formula; functional; result
F-43m BP(111)B on P212121 ZnO2H2(010); ML-r2SCAN+rVV10 with HSE06 band edges; valence band step from ZnO2H2 to BP 3.36 eV
YAlO3 (110) [Pnma] grown on Sr3V2O8 (0001) [R-3m]; ML-r2SCAN+rVV10 with HSE06 band edges; valence band step from Sr3V2O8 to YAlO3 0.62 eV